Estimates, from a fitted model

# ML-estimated work function φ [eV]; ML-estimated Debye θ [kelvins]; ML-estimated formation enthalpy [eV/atom]; ML-estimated volume per atom [Å³ per atom]; ML-estimated bulk modulus K [GPa]
Cs2SI6 | 4.8, 100, -0.74, 42.0, 12.3
Sb2SeO2 | 5.0, 250, -1.03, 18.18, 53
CaH8C2N4Cl2O2 | 5.0, 310, -0.82, 11.64, 18.9
GaLaP2 | 4.0, 350, -1.07, 22.4, 76
AgTe2 | 5.0, 170, -0.05, 27.2, 47.1
TbSn0.8Ge1.2 | 4.1, 270, -0.71, 22.9, 72
AlAgS16F6 | 5.5, 210, -0.76, 21.4, 15.6
Bi1.92Sb0.08Te3 | 5.2, 160, -0.16, 33.6, 34.9